Machine-learning estimates, not calculations

ML-predicted r²SCAN+rVV10 predicts that I4/mcm V5Si3(100) on Fm-3m RbBr(100) (remark: this method failed a lab check: work of separation) has a work of separation of 0.79 J/m².
ML-predicted r²SCAN+rVV10 predicts that R3m BaTiO3(11-20) on Fm-3m Li2S(110) has a work of separation of 1.23 J/m².
ML-predicted r²SCAN+rVV10 predicts that Pt (111) in contact with ζ-Fe2N-structured V2C (111) (remark: this method has passed no lab check, and failed one on pairs that react) has a work of separation of 4.55 J/m².
ML-predicted r²SCAN+rVV10 gives tetragonal FeNi (001) on top of orthorhombic SrCO3 (101) (remark: this method failed a lab check: work of separation) a work of separation of 0.54 J/m².
ML-predicted r²SCAN+rVV10 gives bct Pa (101) on top of TiSi2 (111) [Fddd] a work of separation of 3.65 J/m².
ML-predicted r²SCAN+rVV10 gives tetragonal ZrS (001) on top of orthorhombic Na2PtO2 (001) (remark: this method failed a lab check: work of separation) a work of separation of 0.55 J/m².
ML-predicted r²SCAN+rVV10 predicts that cubic Cu3Au (100) on top of trigonal PtSe2 (0001) has a work of separation of 1.47 J/m².
ML-predicted r²SCAN+rVV10 gives α-Al (111) on top of fcc Cu (110) a work of separation of 3.15 J/m².
ML-predicted r²SCAN+rVV10 gives monoclinic TaS3 (10-2) on top of monoclinic TiS3 (001) (remark: this method failed a lab check: work of separation) a work of separation of 0.23 J/m².
ML-predicted r²SCAN+rVV10 predicts that cubic TaC (100) on top of cubic Fe (100) has a work of separation of 3.05 J/m².
ML-predicted r²SCAN+rVV10 predicts that orthorhombic Nb3B4 (001) on top of orthorhombic V6Si5 (011) has a work of separation of 4.38 J/m².
ML-predicted r²SCAN+rVV10 predicts that orthorhombic Zn2SnO4 (100) [spinel (110)] on top of half-Heusler TmNiSb (110) has a work of separation of 2.4 J/m².
ML-predicted r²SCAN+rVV10 gives R-3c FeBO3(10-11) on P63/mmc BaNiO3(11-20) a work of separation of 1.22 J/m².
ML-predicted r²SCAN+rVV10 gives P63/mmc Be(0001) on R-3m La2GeI2(0001) (remark: this method failed a lab check: work of separation) a work of separation of 0.27 J/m².
ML-predicted r²SCAN+rVV10 gives Ga (010) in contact with orthorhombic perovskite-structured YAlO3 (001) (remark: this method failed a lab check: a work of adhesion's change between two substrates) a work of separation of 1.03 J/m².
ML-predicted r²SCAN+rVV10 gives orthorhombic W2C (111) on top of L10 NbIr (100) a work of separation of 5.2 J/m².
ML-predicted r²SCAN+rVV10 gives P63/mmc Ru(0001) on P4/nmm InBi(001) a work of separation of 2.24 J/m².
ML-predicted r²SCAN+rVV10 gives P6/mmm ScB2(10-11) on P63mc GaN(10-10) (remark: this method failed a lab check: work of separation) a work of separation of 2.22 J/m².
ML-predicted r²SCAN+rVV10 gives MAX-phase Zr2InN (10-10) on top of hexagonal ZnO (10-10) (remark: this method failed a lab check: work of separation) a work of separation of 1.78 J/m².
ML-predicted r²SCAN+rVV10 gives monoclinic CuAl (10-1) on top of hexagonal NbN (10-11) a work of separation of 3.07 J/m².
ML-predicted r²SCAN+rVV10 gives hexagonal Tm (0001) on top of D88 Ti5Si3 (10-11) a work of separation of 3.05 J/m².
ML-predicted r²SCAN+rVV10 gives hexagonal Pd2Ge (10-10) on top of cubic Sc3InN (110) a work of separation of 2.97 J/m².
ML-predicted r²SCAN+rVV10 predicts that hexagonal Pt2B (0001) on top of trigonal NiTe2 (0001) has a work of separation of 1.84 J/m².
ML-predicted r²SCAN+rVV10 gives I-4 Ni3P(110) on Pm-3m HoTl(110) a work of separation of 2.7 J/m².
ML-predicted r²SCAN+rVV10 gives I-42d CuInSe2(110) on Pm-3m ScF3(110) a work of separation of 0.84 J/m².
ML-predicted r²SCAN+rVV10 predicts that hexagonal WC (10-10) on top of rhombohedral NaHoS2 (10-14) (remark: this method failed a lab check: work of separation) has a work of separation of 1.02 J/m².
ML-predicted r²SCAN+rVV10 predicts that orthorhombic CrB (010) on top of P-AuBr (001) (remark: this method failed a lab check: work of separation) has a work of separation of 1.09 J/m².
ML-predicted r²SCAN+rVV10 predicts that TaN (10-10) [P-6m2] on top of orthorhombic CaCl2 (110) (remark: this method failed a lab check: work of separation) has a work of separation of 0.24 J/m².
ML-predicted r²SCAN+rVV10 predicts that F-43m ZnTe(110) on Fm-3m GeTe(110) has a work of separation of 0.64 J/m².
ML-predicted r²SCAN+rVV10 predicts that P63/mmc Mg(0001) on Fd-3m YIr2(111) has a work of separation of 2.78 J/m².
ML-predicted r²SCAN+rVV10 predicts that fcc Pt (100) on top of orthorhombic Na2PtO2 (001) (remark: this method failed a lab check: work of separation) has a work of separation of 1.06 J/m².
ML-predicted r²SCAN+rVV10 predicts that P-3m1 Ta2C(01-11) on P212121 BaGeO3(001) (remark: this method failed a lab check: work of separation) has a work of separation of 1.26 J/m².